# Estimates from a network trained on simulations

- junction between Zn0.1875Mg0.8125Te and Hg0.125Cd0.875Te, pseudomorphic on CdTe(001): ML-HSE06 with spin–orbit coupling (remark: this method failed a lab check) electron barrier from Zn0.1875Mg0.8125Te into Hg0.125Cd0.875Te -1.02 eV
- amorphous Hf43Al32Ta25 oxide: ML-r2SCAN+rVV10 (remark: a learned potential made the glass) density ρ 7.49 g/cm^3